crystal; symmetry; case; method; remark; result
VNa2SbSe2S3; C2/m; -; ML-r²SCAN+rVV10; -; E_f -0.9 eV atom⁻¹
amorphous As39P26Se35; -; -; ML-r²SCAN with HSE06's shift; "a learned potential made the glass; this method failed a lab check"; estimated optical band gap (Tauc) 1.2 eV
TcGa15Pb8O39N; Cm; -; ML-r2SCAN; -; r2SCAN-calculated ε_inf 4.8
magnesium mercury sulfide Mg3HgS4; P-3m1; -; ML-HSE06+D3; -; estimated E_g 2.2 eV
rhodium titanium silicide Rh7Ti6Si8; Im-3m; -; ML-r2SCAN; -; E_f -0.9 eV atom⁻¹
Sr2MgTeO6; C2/m; Co on O's site, in the growth that favours it most; ML-r²SCAN with HSE06 band edges; further charges may be stable; defect formation enthalpy with the Fermi energy at midgap 4.1 eV
amorphous Si24Ti9.3O66.7; -; -; ML-r2SCAN; a learned potential made the glass; formation energy E_f -2.9 eV atom⁻¹
Hf2ScBa2ON4; R3m; -; ML-r2SCAN; -; bulk elastic modulus 153 GPa
KCl(001) (rock salt structure)/Tl(0001) interface; -; -; ML-r²SCAN+rVV10 with HSE06 band edges; -; barrier height Φ_Bn 2.5 eV
pyrochlore Gd2Ti2O7(100)/orthorhombic MoO3(100) heterointerface; -; -; ML-r²SCAN+rVV10 with HSE06 band edges; 4f levels left out; VBO (Gd2Ti2O7 relative to MoO3) 1.9 eV
lead titanium oxide Pb3TiO8; P2/c; -; ML-r²SCAN, quasi-harmonic to first order; -; mean linear thermal expansion coefficient at 300 K from r2SCAN 6 ×10⁻⁶ K⁻¹
Mo2N(100) (anti-anatase structure)/CoAl(110) interface; -; -; ML-r²SCAN+rVV10; this method failed a lab check; ideal work of separation (W_sep) 3.5 J/m^2
SrSc2Al2O7; I4/mmm; (103) surface, from the bulk band edges; ML-HSE06; -; ionisation energy 6.1 eV
barium germanate; P-1; neutral V_Ba, Ba-rich; ML-r2SCAN; -; energy of formation 10.6 eV
Mg7SiN6; Ibam; -; ML-GW (G0W0 from r²SCAN); -; estimated E_g 3.4 eV
iron trifluoride; Fd-3m; at 300 K; ML-r²SCAN+U; -; isotopically pure κ_ph 5 W m-1 K-1
junction between SiGe (Ge content 78.125%) and SiSn (Sn content 3.125%) grown on Si0.78125Ge0.21875(001); -; -; ML-HSE06 + SOC; this method failed a lab check; CBO (Si0.96875Sn0.03125 relative to Si0.21875Ge0.78125) -0.4 eV
calcium ferrite-type strontium scandate; -; Sr_Sc; ML-HSE06; further charges may be stable; trap level E_t − E_v (0/−) 0.6 eV
Cu2ScGaO4; P-3m1; Nb on Sc's site, in the growth that favours it most; ML-r²SCAN with HSE06 band edges; further charges may be stable; defect formation enthalpy with the Fermi energy at midgap 1.9 eV
zinc platinum oxide ZnPt3O6; Cmmm; Pt/Zn site exchange, charge: 0; ML-r2SCAN; -; energy required to interchange two atoms on nearby lattice sites 1.6 eV
magnesium zinc beryllium sulfide MgZn2BeS4; I-42m; neutral V_S, S-rich; ML-r2SCAN; -; energy of formation 4.2 eV
Ca-Sc-Rh compound CaSc3Rh4; R-3m; (10-11) surface plane; ML-r2SCAN; -; E_surf 1.7 J/m^2
gadolinium bismuth gold oxide Gd3Bi6AuO14; Cmm2; -; ML-r2SCAN; -; average linear thermal expansion coefficient at 300 K 8 ×10⁻⁶ K⁻¹
Sc3AsSeS; P3m1; -; ML-r²SCAN+rVV10; -; E_f -1.9 eV atom⁻¹